Please note that all values here are machine-learned estimates of the indicated method's results, not actual calculations or measurements. Some random noise has been added.

The entry for monolayer MoS$_2$ with one Sb atom in place of a host Mo atom sitting right next to an added C atom on top of the layer (remark: all defects neutral) records the surrogate hybrid DFT (HSE06) binding energy as about 1.71 eV.
For a system consisting of Ta incorporated on the Ca sublattice next to H incorporated on the F sublattice in cubic CaF2, the surrogate hybrid DFT (HSE06) Eb for neutral pair from neutral constituents (isolated defects minus complex) is 3.2 eV.
In the surrogate hybrid DFT (HSE06) description of As on Cu's site next to interstitial C in Cu2O (Pn-3m), the binding energy (positive if they attract) (between neutral defects) is 1.3 eV.
Q: What is the surrogate hybrid DFT (HSE06) binding energy for neutral pair from neutral constituents (positive means attraction) for the Bi-Nb pair (BiO–NbIn) in cubic In2O3? A: 0.01 eV.
Surrogate hybrid DFT (HSE06) | Se on O's site next to interstitial F in hexagonal La2O3 (P-3m1) | binding energy (positive if they attract) (between neutral defects) | 0.1 eV
Q: What is the surrogate hybrid DFT (HSE06) binding energy for neutral pair from neutral constituents (isolated defects minus complex) for a pair made of a W vacancy and H replacing Se in 2H-tungsten diselenide? A: 1.33 eV.
System: the (Vac_{O} + Na_{Ga}) complex in monoclinic indium gallium zinc oxide (P2/m, no. 10, modeled as an ordered alloy); functional: surrogate hybrid DFT (HSE06); binding energy (positive means attraction) for neutral pair from neutral constituents: 4.76 eV.
Our surrogate hybrid DFT (HSE06) estimate of the pair binding energy (energy of the isolated neutral defects minus that of the neutral pair) for the Re-on-W substitution and the Pd_W substitutional defect in adjacent positions in the monolayer WSe$_2$ lattice is 1.22 eV.
This section concerns a single W vacancy as a nearest neighbour of one Br atom in place of a host Se atom in monolayer WSe$_2$, whose binding energy (cost of moving the two defects far apart, all species neutral) in surrogate hybrid DFT (HSE06) is 2.0 eV.
In the case of the 1NN complex of Cu at a site normally held by W with a single C adatom in monolayer WSe$_2$, the pair dissociation energy (energy needed to split the neutral pair into isolated neutral defects) from surrogate hybrid DFT (HSE06) is 1.5 eV.
With the surrogate hybrid DFT (HSE06) functional, the binding energy (positive if they attract) (between neutral defects) for Au on Zn's site next to Ge on Zn's site in InGaZnO4 (P2/m, an ordered alloy) works out to 2.19 eV.
The surrogate hybrid DFT (HSE06) value of the binding energy (positive if they attract) (between neutral defects) for a cobalt–tungsten defect pair (Co_Ga–W_i) in CuAu-type GaInAs2 (an ordered alloy) is 2.4 eV.
In the surrogate hybrid DFT (HSE06) description of interstitial Fe paired with a Ni dopant on an In site in CuAu-I ordered InGaAs2 (ordered arrangement of the alloy atoms), the binding energy (positive if they attract) (between neutral defects) is 1.5 eV.
The value we adopt for the surrogate hybrid DFT (HSE06) binding energy (positive if they attract) (between neutral defects) of N on S's site next to interstitial Ta in zinc-blende ZnS (F-43m) is 3.8 eV.
Checked the surrogate hybrid DFT (HSE06) binding energy (positive if they attract) (between neutral defects) for the Ba_{Ga}-C_{P} complex in gallium phosphide and got 1.00 eV.
According to surrogate hybrid DFT (HSE06), the E$_{bind}$ (neutral defects, isolated defects minus complex) for a Fe–P defect pair (Fe$_{\mathrm{i}}$–P$_{\mathrm{Hf}}$) in monoclinic HfO$_{2}$ equals 4.1 eV.
Here the binding energy (positive if they attract) (between neutral defects) for a vacancy of O next to interstitial vanadium in alpha-SnO (P4/nmm) is given by surrogate hybrid DFT (HSE06) as 0.69 eV.
